Estimates, from a fitted model

For each compound: ML-estimated room-temperature thermal conductivity [W m⁻¹ K⁻¹]; ML-estimated formation enthalpy [eV/atom]
NbO7Tb3 1.0 -3.63
CeHoK6O6 1.3 -2.37
CsCd4Ga5Se12 1.0 -0.80
BiSZr 7.1 -1.16
Ba3NaSe6Ta 0.54 -1.75
Cu3Fe3K3O14P2 2.9 -1.90
CuGa4O12Sb2 5.7 -1.88
Ge0.9P0.1 6.3 -0.03
Pt4Se0.25S3O0.75 7.3 -0.38
BeGa2Te4 (I-4) 4.5 -0.45
Y0.99Eu0.01PO4 10 -3.43
Al3GaK2O23Si8 2.9 -3.13
AsCoRb 3.9 -0.37
Ge1.36As0.64 11 -0.03
Na0.5Ge0.75Si0.25Pb1.75S4 0.55 -0.63
Hg0.933Ba2Cs0.2Cu0.8O4.16 1.5 -1.88
Cd0.7Mn0.3Te 1.7 -0.50
Na2O5Ti2 2.9 -2.89
AuLa3Se7Zn 0.71 -1.61
Hf1.1Ti0.9O4 3.7 -3.55
Mg9.5Zn0.5Sn3K4O18 3.2 -2.52
K5GeP3 1.2 -0.53
HO7TlV2 1.4 -1.82
Sc0.5Al0.5N 15 -1.83